# Properties predicted by machine learning for known or invented materials (not simulated directly)

Formula & Method & Remark & Result \\
\hline
monolayer MoSSe (S side down) on Sn(100) & ML-r²SCAN+rVV10 & - & Wad (unrelaxed) 0.4 J/m2 \\
largely disordered Zr3Pb on amorphous HfO2 & ML-DFT-r2SCAN & a learned potential made the glass & W_sep (unrelaxed) 3.2 J/m2 \\
a-Ca0.6Hf0.4O1.4/1L-WSe2 gate stack & ML-r²SCAN with hybrid band edges & a learned potential made the glass; this method failed a lab check & conduction band step from the semiconductor to the insulator 2.8 eV \\
interface of CaxPb1−xSnO3 (x = 0.5) with BaxPb1−xTiO3 (x = 0.5) grown on NdGaO3(001) & an ML model of a dielectric-dependent hybrid + spin-orbit coupling & this method failed a lab check & conduction band step from the first layer to the second layer -0.9 eV \\